non-crystalline NbO1.224N0.851 | ML-r2SCAN+rVV10 (remark: a learned potential made the glass) | tensile modulus 119 GPa
Cu2Si2S5 [P21/c] | ML-r2SCAN+rVV10 | mh 1.93 mₑ
CdS(110) [F-43m]/RbBr(100) [Fm-3m] | ML-r2SCAN+rVV10 (remark: this method failed a lab check) | work of separation 0.27 J/m2
h-BN monolayer/HfTe2 interface | ML-r2SCAN+rVV10 with HSE06 band edges (remark: this method failed a lab check) | Schottky barrier height for electrons 3.75 eV
Ge/a-SiO0.44N1.04 interface | ML-r2SCAN with hybrid band edges (remark: a learned potential made the glass; this method failed a lab check) | electron tunneling barrier 3.11 eV
BaNaN(100) surface [Pnma] | ML-DFT (r2SCAN) | E_vac − E_VBM 1.73 eV
Y3SbO6 [I213], Cl_O | ML-r2SCAN with HSE06 band edges (remark: further charges may be stable) | (0/+) thermodynamic transition level above the valence band edge 2.17 eV
MnBiS2Cl(010) surface [Pnma] | ML-DFT (r2SCAN) | E_vac − E_VBM 5.68 eV